Rough figures, taken from calculations and perturbed at random

With approximate HSE06, we obtain for Sr replacing a Hf atom beside substitutional F on the O sublattice in baddeleyite-type HfO2 (remark: the host may rearrange around F_O–Sr_Hf(+1); the host may rearrange around Sr_Hf(0)) a defect-pair binding energy for F_O(+1) + Sr_Hf(0) → F_O–Sr_Hf(+1) of 0.56 eV.

With approximate HSE06, we obtain for C on Si's site next to Mg on Si's site in 4H-SiC a defect-pair binding energy for C_Si(0) + Mg_Si(0) → C_Si–Mg_Si(0) of -0.08 eV.